Surrogate-model predictions

[ML-HSE] HZO (HfZrO4) in Pc, complex of Ta incorporated on the Zr sublattice and La incorporated on the Zr sublattice, ordered alloy phase: binding energy (neutral defects, positive = bound) = 4.23 eV
[ML-HSE] zinc-blende SiGe in F-43m, complex of Sn incorporated on the Si sublattice and P incorporated on the Ge sublattice, ordered alloy phase: binding energy ((P_Ge–Sn_Si)• formed from P_Ge• + Sn_Si×, positive = bound) = 0.19 eV
[ML-estimated HSE] 2H-WSe2 in P63/mmc, B on W's site next to Ga on W's site: binding energy ((B_W–Ga_W)′′′′ formed from B_W′′ + Ga_W′′, positive = bound) = -1.04 eV
[surrogate HSE] c-boron nitride, complex of a Cr interstitial defect and Si incorporated on the B sublattice: binding energy ((Si_B–Cr_i)• formed from Si_B• + Cr_i×, positive = bound) = 0.8 eV
[estimated HSE] monoclinic gallium oxide, complex of P incorporated on the O sublattice and Cd incorporated on the Ga sublattice: binding energy ((Cd_Ga–P_O)•••••• formed from Cd_Ga• + P_O•••••, positive = bound) = 3.32 eV
[ML-HSE] zinc-blende indium phosphide, complex of P on the In site and Ge incorporated on the In sublattice: binding energy ((Ge_In–P_In)• formed from Ge_In• + P_In×, positive = bound) = 0.2 eV
[ML-HSE] alpha-alumina, complex of Ca incorporated on the Al sublattice and Ag incorporated on the Al sublattice: binding energy ((Ag_Al–Ca_Al)• formed from Ag_Al× + Ca_Al•, positive = bound) = 0.98 eV
[ML-predicted HSE] HfO2 in Pca21, Te on O's site next to W on Hf's site: binding energy ((Te_O–W_Hf)′′′′′′ formed from Te_O′′ + W_Hf′′′′, positive = bound) = 1.28 eV
[surrogate HSE] molybdenite (molybdenum disulfide) in P6_3/mmc, complex of K incorporated on the Mo sublattice and Cu incorporated on the Mo sublattice: binding energy ((Cu_Mo–K_Mo)′′′ formed from Cu_Mo′ + K_Mo′′, positive = bound) = 0.92 eV
[estimated HSE] 2H-tungsten disulfide, complex of O incorporated on the S sublattice and Al incorporated on the W sublattice: binding energy ((Al_W–O_S)′ formed from Al_W′ + O_S×, positive = bound) = 0.43 eV
[ML-predicted HSE] cubic zinc selenide, complex of the Se self-interstitial and a missing Zn atom: binding energy ((v_Zn–Se_i)× formed from v_Zn× + Se_i×, positive = bound) = 1.84 eV
[ML-estimated HSE] cubic Sc2O3 in Ia-3, Na on Sc's site next to Zn on Sc's site: binding energy ((Na_Sc–Zn_Sc)× formed from Na_Sc× + Zn_Sc×, positive = bound) = 0.99 eV